Values estimated by a neural network for real and hypothetical materials (not calculations):

We ran ML-r2SCAN+rVV10 on monoclinic K2BAsS5 (P2_1/m) and found that its shear modulus is 7 GPa.
We ran ML-r2SCAN+rVV10 on monoclinic ThZr6Ni7In3PbBi3 (Cm) and found that its shear modulus is 67 GPa.
When tetragonal MgSi(NbO4)2 (P-4) is calculated with ML-r2SCAN, the shear modulus is 66 GPa.
When ErBi4Mo3IrPd2 (P312) is calculated with ML-r2SCAN, the shear modulus is 38 GPa.